To the reader: each result here is what a machine-learned model estimates the named functional would give, not a calculation or measurement. Some random noise has been added.

ML-estimated r2SCAN meta-GGA interfacial work of separation for Rh(001) on ZrSiO₄(101) with hydrogen at 1/2 monolayer coverage where the two meet (remark: not checked against measurements): 1.02 J m-2.
Modelling Bi(0001) on OsB₂(110) with 9.0e14 atoms/cm² of sulfur trapped beneath the film (remark: not checked against measurements) with ML-estimated r2SCAN meta-GGA, one finds that the impurity-modified work of separation is 0.03 J m-2.
For the carbon interstitial at the interface of Si(111) with an overlayer of Zn (remark: an idealized interface), the segregation energy at the ML-estimated r2SCAN meta-GGA level of theory is about -1.1 eV.
ML-estimated r2SCAN meta-GGA predicts the segregation energy (energy change on moving the dopant from inside the semiconductor to its most stable interface site) for the vanadium interstitial at the boundary between Si(111) and a film of Mg₂La (relaxed from COD 2206344) (remark: an idealized interface) to be about -1.5 eV.
Turning to a S-site vacancy neighboring F at the S position (V_S–F_S) in zincblende SZn, the ML-estimated HSE06 hybrid DFT pairing energy for neutral pair from neutral constituents (positive means attraction) amounts to 1.2 eV.
For the boron–hafnium complex ($\mathrm{B_{i}}$–$\mathrm{Hf_{Al}}$) in Al1 N1, the association energy for neutral pair from neutral constituents (positive means attraction) at the ML-estimated HSE06 hybrid DFT level of theory is 0.8 eV.
For an interface holding sulfur at a coverage of 3/4 ML between Zn(0001) and Ti-terminated Ti₂AlC(0001) (remark: not checked against measurements), the relaxed interfacial work of separation at the ML-estimated r2SCAN meta-GGA level of theory is about 0.5 J m-2.
As for the Sb_Si substitutional defect where ScAg (relaxed from COD 1509537) meets Si(110) (remark: an idealized interface), the interfacial dopant segregation energy with ML-estimated r2SCAN meta-GGA comes out at -1.2 eV.
